Properties predicted by machine learning for real and hypothetical materials

With ML-RPBE, we obtain for the (001) surface plane of LuPd₂Si (No. 62) an E_ads(H) from RPBE of -0.4 eV.

With ML-r2SCAN, we obtain for the (113̄) surface plane of Mg₃Mn₂Hf₅C₁₀ (No. 8) an OH adsorption energy (r2SCAN) of -1.2 eV.

Calculations on the (101̄4) surface plane of CdTi(BO₃)₂ (No. 148) with an ML model of the study of adsorption in HSE06+D4 (starting from r2SCAN's structures) yield an adsorption energy E_ads of CO calculated using HSE06 with the D4 dispersion correction of -0.4 eV.

With ML-RPBE, we obtain for the (001) surface plane of NiCu (No. 129) an E_ads(H) from RPBE of -0.1 eV.

With ML-RPBE, we obtain for the (104) surface of Sc3Ti2Mn2Ir8Pd (P4/mmm) a CO adsorption energy (RPBE) of -2.0 eV.

With ML-RPBE, we obtain for the (110) surface of TmCuIn2 (I4/mmm) an E_ads(C) from RPBE of 2.7 eV.

With ML-RPBE, we obtain for the (0001) surface plane of Ru₉Rh₆PdAu₈ (No. 157) an E_ads(H) from RPBE of 0.2 eV.

With ML-BEEF-vdW, on RPBE's structures, we obtain for the (100) surface of Pb2MgMoO6 (Pnma) a BEEF-vdW hydrogen adsorption energy E_ads of -0.2 eV.